Within ML-r²SCAN+rVV10, amorphous Al68Si18Fe14 oxide (remark: a learned potential made the glass) is found to have a density of 3.25 g/cm³. Within ML-r²SCAN+rVV10, P63/mmc MoS2(0001) on Cmcm ZrSi2(001) (remark: this method failed a lab check) is found to have a work of separation of 0.50 J/m².